# A fitted model's guesses for real and hypothetical materials

Pu₆Ta₂CrO₁₅ (No. 199); ML-r2SCAN+U; estimated electronic band gap: 0.63 eV
ZnO (0001̄)–Nb₄N₅ interface; ML-r2SCAN with HSE06 band edges (remark: this method failed a lab check); n-type barrier height: 0.17 eV
a-Hf₀.₆₂P₀.₂₈Ba₀.₁O₂.₀₄; ML-r2SCAN (remark: a learned potential made the glass); static relative permittivity: 12.1
Be₃TiTe₈ (No. 7); ML-r2SCAN; ΔHf: -0.40 eV/atom
Cu₂MnHfS₄ (No. 11); ML-HSEsol; optical permittivity ε_opt: 7.68
RbSi₇B₂As₅ (No. 9); ML-r2SCAN+rVV10; ΔHf: -0.13 eV/atom
rhombohedral Al₂O₃ (0001)/orthorhombic AgCu₂PS₄ (010); ML-r2SCAN+rVV10 with HSE06 band edges; valence band lineup (Al₂O₃ measured from AgCu₂PS₄): -1.50 eV
LaNi3 on Si(110); ML-r2SCAN; specific interfacial energy: -0.89 J/m2
Fm-3m K2Te(111) on Ibam Ba2ZnSb2(010); ML-r2SCAN+rVV10 with HSE06 band edges; valence band lineup (K₂Te measured from Ba₂ZnSb₂): -1.81 eV
a-Si₀.₅Ti₀.₅Ox; ML-r2SCAN+rVV10 (remark: a learned potential made the glass); elastic modulus: 72 GPa
amorphous Ge75Sn25 oxide; ML-r2SCAN+rVV10 (remark: a learned potential made the glass); formation energy per atom (E_form): -1.68 eV/atom
Li₂Na₂PuS₄ (No. 12); ML-r2SCAN; CBM effective mass: 10.7 m₀